Surrogate-model predictions:

ML-DFT-r2SCAN run on crystalline Ir₃WC₄ on top of amorphous HfO₂ (remark: a learned potential made the glass) finished: unrelaxed interfacial separation energy per unit area = 1.78 J/m2
ML-DFT-r2SCAN run on AlSn on top of amorphous HfO₂, with 2 interfacial O atoms per nm² (remark: a learned potential made the glass) finished: unrelaxed interfacial separation energy per unit area = 2.37 J/m2
ML-DFT-r2SCAN run on largely disordered Tl₃Ti on top of amorphous Al₂O₃, with 7 interfacial O atoms per nm² (remark: a learned potential made the glass) finished: unrelaxed interfacial separation energy per unit area = 2.43 J/m2
ML-DFT-r2SCAN run on AuCo on top of amorphous SiO₂ (remark: a learned potential made the glass) finished: unrelaxed interfacial separation energy per unit area = 0.07 J/m2
ML-DFT-r2SCAN run on La3Ir on amorphous SiO2 (remark: a learned potential made the glass) finished: unrelaxed interfacial separation energy per unit area = 2.54 J/m2
ML-DFT-r2SCAN run on crystalline W₃AlN₄ on top of amorphous HfO₂, with 4.5 interfacial O atoms per nm² (remark: a learned potential made the glass) finished: unrelaxed interfacial separation energy per unit area = 4.77 J/m2
ML-DFT-r2SCAN run on SnIr on top of amorphous Al₂O₃ (remark: a learned potential made the glass) finished: unrelaxed interfacial separation energy per unit area = 0.50 J/m2
ML-DFT-r2SCAN run on Y3Au on amorphous ZrO2 with 4.5 O/nm² between them (remark: a learned potential made the glass) finished: unrelaxed interfacial separation energy per unit area = 4.51 J/m2
ML-DFT-r2SCAN run on W3Au on amorphous HfO2 (remark: a learned potential made the glass) finished: unrelaxed interfacial separation energy per unit area = 1.86 J/m2
ML-DFT-r2SCAN run on crystalline Cr₃Al on top of amorphous HfO₂, with 2 interfacial O atoms per nm² (remark: a learned potential made the glass) finished: unrelaxed interfacial separation energy per unit area = 2.78 J/m2
ML-DFT-r2SCAN run on crystalline MoOs on top of amorphous HfO₂, with 2 interfacial O atoms per nm² (remark: a learned potential made the glass) finished: unrelaxed interfacial separation energy per unit area = 2.73 J/m2
ML-DFT-r2SCAN run on crystalline Ta₃TiN₄ on top of amorphous Al₂O₃, with 2 interfacial O atoms per nm² (remark: a learned potential made the glass) finished: unrelaxed interfacial separation energy per unit area = 2.22 J/m2